Surrogate-model predictions

When a Fm3̄m Ac(110)/P6₃/mmc Re(101̄1) junction is calculated with ML-predicted r2SCAN+rVV10, the interfacial work of separation is 2.83 J/m2.
When a P3̄1c Ti₃O(101̄0)/I4₁/amd NbBO₄(110) junction is calculated with ML-predicted r2SCAN+rVV10 (remark: this method failed a lab check: work of separation), the interfacial work of separation is 2.76 J/m2.